Estimated by a model fitted to DFT

monoclinic hafnium oxide (space group #14), Na-on-Hf substitution next to a Hf vacancy defect; ML-predicted HSE06; pair binding energy (energy released on pairing) for neutral defects 1.56 eV